Properties predicted by machine learning for real and hypothetical materials (not first-principles results).

FeSnCo (space group Pmn2_1)
functional: ML-r2SCAN meta-GGA
shear modulus: 48.3 GPa

PrOBr (space group P4/nmm), S on Br's site, in the growth that favours it most
functional: ML-r2SCAN+rVV10 with HSE06 band edges
remark: further charges may be stable
formation energy with Fermi level in mid gap: 0.39 eV

BaSnO3/LaYO3 interface, (001) orientation, at the in-plane lattice constant of BiInO3
functional: an ML model of a dielectric-dependent hybrid + spin-orbit coupling
remark: this method failed a lab check
electron barrier from the first layer into the second: 3.95 eV

CsPbVS4 (space group P2_1/m)
functional: ML-r2SCAN+rVV10
mean electron effective mass: 2.76 m_e

Ru3Sb electrode on a-ZrO2
functional: ML-r2SCAN meta-GGA
remark: a learned potential made the glass
unrelaxed work of separation: 0.55 J/m²

Ca3RhIn2 (space group Pnma)
functional: ML-r2SCAN+rVV10
formation energy: -0.52 eV/atom

(011) Mn2TiS4 surface (space group Imma)
functional: an ML model of the study of adsorption in HSE06+D4 (starting from r2SCAN's structures)
adsorption energy of H by HSE06+D4: -0.03 eV

Ta3RuSc2 (space group Imma)
functional: ML-r2SCAN meta-GGA
plasma frequency: 3.55 eV

Cd4BeS5 (space group C2/m), S_Be
functional: ML-r2SCAN with HSE06 band edges
remark: further charges may be stable
transition level above valence band (0/-1): 1.54 eV

BV(PO4)2F2 (space group P-1)
functional: ML-r2SCAN+U and HSE06
electronic permittivity: 3.28

amorphous Al72La17Ti11 oxide
functional: ML-r2SCAN+rVV10
remark: a learned potential made the glass
density: 3.96 g/cm³

YNiGa (space group Pnma)
functional: ML-r2SCAN meta-GGA
phonon-limited resistivity at 300 K: 49 μΩ cm

(2-10) Fe7Co4Al surface (space group P-1)
functional: ML-r2SCAN meta-GGA
work function: 4.84 eV

Ba2SmBi2O10F (space group P1)
functional: ML-r2SCAN meta-GGA
electronic permittivity: 3.77

RbSe3As3 (space group Pnma)
functional: ML-G0W0 with spin-orbit coupling
predicted band gap: 2.17 eV

amorphous SiO2/HfO2 with an oxide layer of 50% Ce and 50% Po
functional: ML-r2SCAN meta-GGA
remark: a learned potential made the glass; this method failed a lab check; the HfO2 is largely crystalline
threshold shift: -0.709 V